# Predictions of a model fitted to DFT for materials that may not exist (not calculations)

melt-quenched amorphous Se-Sb-Si (15 at.% Sb and 5 at.% Si, balance Se) / ML-r2SCAN+rVV10 (remark: a learned potential made the glass) / dens.: 4.49 g/cm3
melt-quenched amorphous Te-Sb-Si-S (24 at.% Sb, 11 at.% Si and 9 at.% S, balance Te) / ML-r2SCAN+rVV10 (remark: a learned potential made the glass) / dens.: 5.10 g/cm3
amorphous Zr82Hf11Si7 oxide / ML-r2SCAN+rVV10 (remark: a learned potential made the glass) / dens.: 5.76 g/cm3
melt-quenched amorphous Te-Sr (46 at.% Sr, balance Te) / ML-r2SCAN+rVV10 (remark: a learned potential made the glass) / dens.: 4.86 g/cm3
melt-quenched amorphous Te-Ge-P-Se (21 at.% Ge, 9 at.% P and 8 at.% Se, balance Te) / ML-r2SCAN+rVV10 (remark: a learned potential made the glass) / dens.: 5.15 g/cm3
melt-quenched amorphous GeSiHfON (19.9 at.% Ge, 11.8 at.% Si, 5.2 at.% Hf, 41.6 at.% O and 21.5 at.% N) / ML-r2SCAN+rVV10 (remark: a learned potential made the glass) / dens.: 4.63 g/cm3
amorphous Ge29Sb30Te24S17 / ML-r2SCAN+rVV10 (remark: a learned potential made the glass) / dens.: 5.24 g/cm3
melt-quenched amorphous Ge₃Si₃Te₄ / ML-r2SCAN+rVV10 (remark: a learned potential made the glass) / dens.: 4.65 g/cm3
melt-quenched amorphous indium zinc tin gallium oxide (In₀.₆₅Zn₀.₁₄Sn₀.₁₃Ga₀.₀₈O₁.₄₉₅) / ML-r2SCAN+rVV10 (remark: a learned potential made the glass) / dens.: 6.62 g/cm3
amorphous Ti50Ba34Nb16 oxide / ML-r2SCAN+rVV10 (remark: a learned potential made the glass) / dens.: 4.59 g/cm3
amorphous W81Ca19 oxynitride with 37% N / ML-r2SCAN+rVV10 (remark: a learned potential made the glass) / dens.: 6.83 g/cm3
a-Cu-W (37 at.% W, balance Cu) / ML-r2SCAN meta-GGA (remark: a learned potential made the glass) / dens.: 13.38 g/cm3
amorphous P52Zr30Si18 / ML-r2SCAN meta-GGA (remark: a learned potential made the glass) / dens.: 4.64 g/cm3
a-Co-B-Cr (33 at.% B and 14 at.% Cr, balance Co) / ML-r2SCAN meta-GGA (remark: a learned potential made the glass) / dens.: 7.60 g/cm3
amorphous Al61B32Zr7 oxide / ML-r2SCAN+rVV10 (remark: a learned potential made the glass) / dens.: 3.03 g/cm3
melt-quenched amorphous Co-B-H-Y (26 at.% B, 23 at.% H and 15 at.% Y, balance Co) / ML-r2SCAN meta-GGA (remark: a learned potential made the glass) / dens.: 6.17 g/cm3